Machine-learning estimates, not calculations

Q: What does ML-estimated r²SCAN+rVV10 give for P-6m2 ZrTe(10-10) on P-6m2 NbN(10-11)?
A: The ideal work of separation (W$_{sep}$) is 1.92 J m-2.

Q: What does ML-estimated r²SCAN+rVV10 give for an AuZn (100)/HfN (100) stack?
A: The ideal work of separation (W$_{sep}$) is 2.48 J m-2.

Task: estimate the ML-estimated r²SCAN+rVV10 result for a TaO$_{2}$ (110)/FePt (101) stack.
Answer: ideal work of separation (W$_{sep}$) 1.71 J m-2

Q: What does ML-estimated r²SCAN+rVV10 give for a MgSe$_{2}$ (100)/SrZnO$_{2}$ (101) stack?
A: The ideal work of separation (W$_{sep}$) is 0.53 J m-2.

Q: What does ML-estimated r²SCAN+rVV10 give for a rhombohedral Ga$_{2}$O$_{3}$ (01$\bar{1}$2)/Rb$_{2}$S (110) stack?
A: The ideal work of separation (W$_{sep}$) is 0.8 J m-2.

Task: estimate the ML-estimated r²SCAN+rVV10 result for a LaFeO$_{3}$ (100)/GaSb (110) stack.
Answer: ideal work of separation (W$_{sep}$) 0.69 J m-2

Task: estimate the ML-estimated r²SCAN+rVV10 result for a TiSe$_{2}$ (0001)/Ta$_{2}$C (01$\bar{1}$1) stack.
Answer: ideal work of separation (W$_{sep}$) 1.48 J m-2

Q: What does ML-estimated r²SCAN+rVV10 give for P63/mmc Ta2GaC(0001) on P-3m1 Ge2As2Te5(0001) (remark: this method failed a lab check: work of separation)?
A: The ideal work of separation (W$_{sep}$) is 2.11 J m-2.

Task: estimate the ML-estimated r²SCAN+rVV10 result for Fm-3m ZrO2(110) on Pn-3m Cu2O(110).
Answer: ideal work of separation (W$_{sep}$) 1.53 J m-2

Task: estimate the ML-estimated r²SCAN+rVV10 result for a NiSi (111)/TiGa$_{3}$ (101) stack.
Answer: ideal work of separation (W$_{sep}$) 3.09 J m-2

Task: estimate the ML-estimated r²SCAN+rVV10 result for Rh (111)/ZrSi (111) (remark: this method has passed no lab check, and failed one on pairs that react).
Answer: separation work 4.44 J m-2

Task: estimate the ML-estimated r²SCAN+rVV10 result for a KF (100)/InS (100) stack.
Answer: ideal work of separation (W$_{sep}$) 0.17 J m-2

Q: What does ML-estimated r²SCAN+rVV10 give for a SrGa$_{4}$ (103)/Pd$_{7}$Se$_{4}$ (010) stack?
A: The ideal work of separation (W$_{sep}$) is 2.42 J m-2.

Q: What does ML-estimated r²SCAN+rVV10 give for a RbHoO$_{2}$ (0001)/KCuO$_{2}$ (110) stack?
A: The ideal work of separation (W$_{sep}$) is 0.64 J m-2.

Task: estimate the ML-estimated r²SCAN+rVV10 result for a Hf$_{3}$Te$_{2}$ (001)/Pd$_{4}$Se (100) stack.
Answer: ideal work of separation (W$_{sep}$) 1.46 J m-2

Task: estimate the ML-estimated r²SCAN+rVV10 result for a HfSi (210)/rhombohedral Ga$_{2}$O$_{3}$ (01$\bar{1}$2) stack (remark: this method failed a lab check: work of separation).
Answer: ideal work of separation (W$_{sep}$) 2.09 J m-2